Estimated by a model fitted to DFT

- Im-3m Fe(100) on Cmcm V2B3(111): ML-predicted r²SCAN+rVV10 work per unit area to separate the interface into two free surfaces 3.95 J m⁻²
- CdCN$_{2}$(11$\bar{2}$0) with an ε-GaSe(0001) overlayer: ML-predicted r²SCAN+rVV10 work per unit area to separate the interface into two free surfaces 0.32 J m⁻²
- GdNbO$_{4}$(010) with a TbZn(110) overlayer: ML-predicted r²SCAN+rVV10 (remark: this method failed a lab check: work of separation) work per unit area to separate the interface into two free surfaces 1.4 J m⁻²
- Pnnm CaCl2(110) on I4/mmm La2O2Te(103): ML-predicted r²SCAN+rVV10 work per unit area to separate the interface into two free surfaces 0.67 J m⁻²